Machine-learning estimates, not calculations

{"formula": "tetragonal Cr5B3(001)/cubic LaMg2(100) interface", "xc": "estimated r2SCAN+rVV10", "W_sep [J/m^2]": 3.03}
{"formula": "Pm-3m FeRh(100) on R-3m SmSI(0001)", "xc": "estimated r2SCAN+rVV10", "remark": "this method failed a lab check: work of separation", "W_sep [J/m^2]": 0.69}
{"formula": "hexagonal AuSn(10-10)/orthorhombic Sn2S3(001) interface", "xc": "estimated r2SCAN+rVV10", "remark": "this method failed a lab check: work of separation", "W_sep [J/m^2]": 0.38}
{"formula": "cubic V3Si(100)/orthorhombic CaTi2O4(001) interface", "xc": "estimated r2SCAN+rVV10", "W_sep [J/m^2]": 3.01}
{"formula": "hexagonal Ti(0001)/orthorhombic MgB4(100) interface", "xc": "estimated r2SCAN+rVV10", "remark": "this method failed a lab check: work of separation", "W_sep [J/m^2]": 3.52}
{"formula": "P4/mcc NbTe4(110) on P6/mmm MgB2(10-10)", "xc": "estimated r2SCAN+rVV10", "W_sep [J/m^2]": 1.18}
{"formula": "Fm-3m BaSe(100) on I-42d CuBS2(110)", "xc": "estimated r2SCAN+rVV10", "W_sep [J/m^2]": 0.47}
{"formula": "P4/mmm NbRu(110) on Pnma BaI2(100)", "xc": "estimated r2SCAN+rVV10", "remark": "this method failed a lab check: work of separation", "W_sep [J/m^2]": 0.87}
{"formula": "rhombohedral SbI3(0001)/cubic LiI(111) interface", "xc": "estimated r2SCAN+rVV10", "W_sep [J/m^2]": 0.28}
{"formula": "hexagonal WC(10-10)/cubic PtAl(110) interface", "xc": "estimated r2SCAN+rVV10", "W_sep [J/m^2]": 3.15}
{"formula": "hexagonal Sc5Ge3(10-10)/hexagonal Re(10-10) interface", "xc": "estimated r2SCAN+rVV10", "W_sep [J/m^2]": 3.98}
{"formula": "tetragonal K2PdCl4(100)/tetragonal CaGeN2(110) interface", "xc": "estimated r2SCAN+rVV10", "W_sep [J/m^2]": 0.4}